Approximate values from a learned model.

LaMg3 in P63/mmc, (11-20) surface by ML-r²SCAN -> surface energy σ 0.87 J/m^2
U3ScSb5 in P63/mcm, (10-10) surface by ML-PBEsol -> surface energy σ 0.88 J/m^2
YInCu6Sn2Pd7 (101) in I4/mmm by ML-r²SCAN -> surface energy σ 1.32 J/m^2
Zr(NH3)F4 in P-1, (001) surface by ML-r²SCAN -> surface energy σ 0.23 J/m^2
MgZn4CdHg2Se8 (103) in I-42m by ML-r²SCAN -> surface energy σ 0.42 J/m^2
La2PtCuZn (100) in P2_1/m by ML-r²SCAN -> surface energy σ 0.86 J/m^2
CdBeO2 (120) in Pna2_1 by ML-r²SCAN -> surface energy σ 1.07 J/m^2
V3O6N (110) in Cm by ML-r²SCAN -> surface energy σ 0.48 J/m^2